Estimated by a model fitted to DFT

α-quartz SiO2, one Li atom in an interstitial position next to the O monovacancy by ML-predicted HSE06 -> Fermi-level-dependent binding energy at the valence band's top -1.63 eV
sapphire (Al2O3), nearest-neighbor pair of an extra, interstitial Ni atom and a Ge_Al substitution by ML-HSE06 -> complex binding energy with E_F at the conduction band's bottom 1.35 eV
zinc-blende GaAs, Sn-on-Ga substitution with a single P atom replacing As as its nearest neighbour by ML-predicted HSE06 -> neutral-state association energy 0.01 eV
sphalerite ZnSe, C on Se's site next to interstitial K by ML-HSE06 -> binding energy (positive if they attract) (between neutral defects) 2.61 eV
baddeleyite-type HfO2, In on Hf's site next to Nb on Hf's site by estimated HSE06 -> reaction energy gain for In_Hf(-1) + Nb_Hf(-1) → In_Hf–Nb_Hf(-2) -0.16 eV
SiGe, ordered as zinc blende (the real alloy is random), substitutional boron on the germanium sublattice next to a zinc atom occupying a germanium site by surrogate HSE06 -> charge-conserving binding energy for B_Ge(-1) + Zn_Ge(-2) → B_Ge–Zn_Ge(-3) -0.54 eV
wurtzite ZnO (P63mc), complex of the Cr_i defect and Cr at an interstitial site at nearest-neighbour separation by estimated HSE06 -> defect-pair binding energy for Cr_i(0) + Cr_i(+1) → Cr_i–Cr_i(+1) 0.95 eV
argutite (GeO2), Al_Ge-F_i complex by ML-estimated HSE06 -> binding energy of the complex formed via Al_Ge(-1) + F_i(+1) → Al_Ge–F_i(0) 1.04 eV